Estimates from a network trained on simulations for real and hypothetical materials:

| formula | space group | system | theory | remark | result |
|---|---|---|---|---|---|
| Y0.38Si0.35Al0.27O1.001N0.45 glass | - | - | an ML model of a learned potential | - | dens. 3.9 g/cc |
| ZnFrHF6 | No. 8 | - | ML-HSE06 hybrid DFT | - | predicted band gap Eg 3.4 eV |
| amorphous Ho0.8Ti0.2O1.37N0.15 on GaN | - | - | ML-r²SCAN with hybrid band edges | a learned potential made the glass; this method failed a lab check; 4f levels left out | conduction band offset (Ho0.8Ti0.2O1.37N0.15 relative to GaN) 1.3 eV |
| film of cubic Ca(100) on tetragonal YPO4(110) | - | - | ML-r²SCAN+rVV10 with HSE06 band edges | this method failed a lab check | electron Schottky barrier 1.8 eV |
| amorphous In52La48 oxide | - | - | ML-r2SCAN meta-GGA | a learned potential made the glass | total dielectric constant (electronic + ionic) 21 |
| C2H6O6Sb2Pu | No. 14 | (001) face, from the bulk band edges | ML-r²SCAN+rVV10 | - | E_vac − E_VBM 5.5 eV |
| IrSCl | R-3 | - | ML-r²SCAN+rVV10 | - | isotope-pure κph at T = 300 K, averaged over directions (BTE, r2SCAN) 25 W/(m K) |
| In2Pd2Sr | No. 62 | - | ML-r2SCAN meta-GGA | without LO-TO splitting | highest phonon wavenumber at q = 0 (without LO–TO splitting) 175 1/cm |
| zirconium(IV) carbide (ZrC) | No. 63 | - | ML-r2SCAN meta-GGA | - | incompressibility 225 GPa |
| film of crystalline Re on amorphous HfO2, interfacial oxygen 4.5 nm⁻² | - | - | ML-r2SCAN meta-GGA | a learned potential made the glass | W_sep (unrelaxed) 2.0 J/m^2 |
| WEr2O6 | No. 13 | - | ML-HSE06 hybrid DFT | without LO-TO splitting | highest phonon wavenumber at q = 0 (without LO–TO splitting) 876 1/cm |
| PbAlO(BO3) | Pnma | - | ML-r²SCAN+U | without LO-TO splitting | highest phonon wavenumber at q = 0 (without LO–TO splitting) 1348 1/cm |
| AlB2-type YSi2(11-20) deposited on hexagonal Mg(0001) | - | - | ML-r²SCAN+rVV10 | this method failed a lab check | ideal work of separation 1.2 J/m^2 |
| ZnGeAsP | Cc | Ge on Zn's site | ML-r²SCAN with HSE06 band edges | further charges may be stable | E(+1/0) - E_VBM 1.2 eV |
| (Y2O3)0.764(Al2O3)0.066(TiO2)0.113(Ta2O5)0.057 glass | - | - | ML-r²SCAN+rVV10 | a learned potential made the glass | dens. 5.2 g/cc |
| Cu2SeS | No. 122 | - | ML-r²SCAN+rVV10 | - | incompressibility 87 GPa |
| Ta12V5Mo5Au2 | Cm | - | ML-r2SCAN meta-GGA | - | predicted band gap Eg 0.0 eV |
| ZnSe/Si0.40625Ge0.59375, coherently strained to (110)-oriented Si | - | - | ML-HSE06 with spin–orbit coupling | this method failed a lab check | valence band offset (ZnSe relative to Si0.40625Ge0.59375) -1.2 eV |
| ZnBa3C4O12 | No. 15 | - | ML-HSE06 hybrid DFT | - | predicted band gap Eg 6.1 eV |
| Sn(100) on LiF(110) (rock salt structure) | - | - | ML-r²SCAN+rVV10 with HSE06 band edges | - | electron Schottky barrier 6.1 eV |
| calcium scandium oxide (CaSc2O4) | No. 62 | - | ML-r2SCAN meta-GGA | - | isotope-pure κph at T = 300 K, averaged over directions (BTE, r2SCAN) 7 W/(m K) |
| Co2Cu2BiAsPd4 | No. 63 | (011) face | ML-r2SCAN meta-GGA | - | work function Φ 4.5 eV |
| BYF (BaY2F8) | No. 88 | - | ML-r2SCAN meta-GGA | without LO-TO splitting | highest phonon wavenumber at q = 0 (without LO–TO splitting) 450 1/cm |
| Rb2TcCl6 | Fm-3m | - | ML-r²SCAN+rVV10 | - | me* 2.3 m0 |
| β-Al1.5In0.5O3/β-AlIn0.5Ga0.5O3, coherently strained to (−201)-oriented β-Al1.5In0.25Ga0.25O3 | - | - | an ML model of a dielectric-dependent hybrid with spin–orbit coupling | this method failed a lab check | conduction band offset (β-AlIn0.5Ga0.5O3 relative to β-Al1.5In0.5O3) -0.7 eV |
| Cu3NbSeS3 | R3m | at 300 K | ML-r2SCAN meta-GGA | - | lattice thermal conductivity κl in the absence of isotopic disorder 5 W/(m K) |
| BeMg2S3 | No. 9 | (010) face | ML-r²SCAN+rVV10 | - | E_vac − E_VBM 6.6 eV |
| Zr6Si8Ni2Rh3Au2 | P3m1 | (0001) surface | ML-r2SCAN meta-GGA | - | surface formation energy 1.3 J/m^2 |
| BeRh5Mg2B2 | No. 127 | (211) face | ML-r2SCAN meta-GGA | - | work function Φ 4.4 eV |
| Ga2Pt5Ni | No. 55 | (010) face | ML-BEEF-vdW, on RPBE's structures | - | adsorption energy ΔE_ads of CO calculated with the BEEF-vdW functional -1.4 eV |
| Y2MnScS6 | P21/c | - | ML-r2SCAN meta-GGA | - | predicted band gap Eg 0.4 eV |
| Y2Ge15Te2 | No. 166 | - | ML-DFT (PBEsol) | - | electrical resistivity at 300 K 52 μΩ-cm |